ML-r2SCAN+rVV10 gives Sc4O5Se (C2/m) a Debye characteristic temperature from the first moment of the phonon spectrum of 645 K. ML-DFT-r2SCAN gives CuIn3Sn2S8 (copper indium tin sulfide) (R3m) a Debye characteristic temperature from the first moment of the phonon spectrum of 342 K. ML-DFT-r2SCAN gives Ga3Cu4B14Ir7 (P42/mmc) a Debye characteristic temperature from the first moment of the phonon spectrum of 719 K. ML-r2SCAN+U predicts that selenate jarosite KFe3(SeO4)2(OH)6 has a Debye characteristic temperature from the first moment of the phonon spectrum of 1308 K. ML-DFT-r2SCAN gives Nb3Co3C (niobium cobalt carbide) (Fd-3m) a Debye characteristic temperature from the first moment of the phonon spectrum of 458 K. ML-DFT-r2SCAN gives Cr3Sn2Sb2Rh2S12 (Imm2) a Debye characteristic temperature from the first moment of the phonon spectrum of 422 K. ML-r2SCAN+U predicts that MgMn2(VO4)2 (P-1) has a Debye characteristic temperature from the first moment of the phonon spectrum of 728 K. ML-r2SCAN+rVV10 predicts that LaInTe2 (lanthanum indium telluride) (Pm) has a Debye characteristic temperature from the first moment of the phonon spectrum of 175 K. ML-DFT-r2SCAN predicts that AgNdP2O7 (C2) has a Debye characteristic temperature from the first moment of the phonon spectrum of 865 K. ML-r2SCAN+rVV10 predicts that NaInTe2 (sodium indium telluride) (I-42d) has a Debye characteristic temperature from the first moment of the phonon spectrum of 211 K. ML-DFT-r2SCAN gives Mg3WO6 (magnesium tungsten oxide) (R-3) a Debye characteristic temperature from the first moment of the phonon spectrum of 740 K. ML-DFT-r2SCAN predicts that YAgTe2 (yttrium silver telluride) (C2/m) has a Debye characteristic temperature from the first moment of the phonon spectrum of 190 K.